Approximate values: calculated results with some random noise added.

Approximate r²SCAN+rVV10 with HSE06 band edges | a bilayer with WSe$_{2}$ on top of SbI$_{3}$ | CBO (WSe$_{2}$ − SbI$_{3}$) | 0.8 eV
Entry for Tl substituting for Ge or Si at the interface between Si$_{0.5}$Ge$_{0.5}$ and the Ge(001) substrate (1.55×10¹⁴ cm⁻²) (remark: the alloy is an ordered stand-in): approximate HSE06 E(impurity in Si$_{0.5}$Ge$_{0.5}$) − E(impurity in Ge) = 0.41 eV.
The short answer is that the approximate HSE06 pair binding energy for neutral defects (isolated defects minus complex) for substitutional titanium on the hafnium site paired with an oxygen vacancy in baddeleyite-type HfO$_{2}$ is 0.99 eV.
What does approximate r²SCAN give for the VBO (In$_{0.5}$Ga$_{0.5}$As − InP) of the In$_{0.5}$Ga$_{0.5}$As/InP(001) interface? about 0.44 eV.
For GaSe on PbFI, approximate r²SCAN+rVV10 with HSE06 band edges gives the CBO (GaSe − PbFI) as 0.9 eV.
Using approximate HSE06, we find that the pair binding energy for neutral defects (isolated defects minus complex) for a sulfur substitutional paired with a zinc substitutional in diamond cubic Si is about 3.65 eV.
Within the approximate r²SCAN+rVV10 with HSE06 band edges approximation, the CBO (ZrSe$_{2}$ − Mo$_{0.75}$W$_{0.25}$Te$_{2}$) for a bilayer with ZrSe$_{2}$ on top of Mo$_{x}$W$_{1-x}$Te$_{2}$ (x = 0.75) (remark: unreliable, as it has next to no gap) takes the value about -1.41 eV.
